Surrogate-model predictions

## Cu(001) on PtCoO2(11−20) (delafossite structure)
ML-r2SCAN+rVV10 results
remark: this method has passed no lab check, and failed one on pairs that react
interfacial work of separation: 2.34 J/m2

## Be(0001) on a spinel-type ZnGa$_{2}$O$_{4}$(001) substrate
ML-r2SCAN+rVV10 results
remark: this method failed a lab check: a work of adhesion's change between two substrates
interfacial work of separation: 1.06 J/m2

## RuAl(100) (Pm$\bar{3}$m)/CaGe$_{2}$O$_{5}$(010) (P$\bar{1}$) interface
ML-r2SCAN+rVV10 results
remark: this method failed a lab check: work of separation
interfacial work of separation: 1.79 J/m2

## Sc(0001) on a scheelite-type PbWO$_{4}$(101) substrate
ML-r2SCAN+rVV10 results
remark: this method failed a lab check: a work of adhesion's change between two substrates
interfacial work of separation: 2.48 J/m2

## NdTe(100) (Fm$\bar{3}$m)/NaF(100) (Fm$\bar{3}$m) interface
ML-r2SCAN+rVV10 results
remark: this method failed a lab check: work of separation
interfacial work of separation: 0.42 J/m2

## NbSe$_{3}$(001) (P2$_{1}$/m)/Pt(100) (Fm$\bar{3}$m) interface
ML-r2SCAN+rVV10 results
interfacial work of separation: 2.08 J/m2

## Nb(111) (Im$\bar{3}$m)/HfMo$_{2}$(111) (Fd$\bar{3}$m) interface
ML-r2SCAN+rVV10 results
interfacial work of separation: 5.19 J/m2

## YCuS$_{2}$(100) (Pnma)/SnO(001) (P4/nmm) interface
ML-r2SCAN+rVV10 results
interfacial work of separation: 0.45 J/m2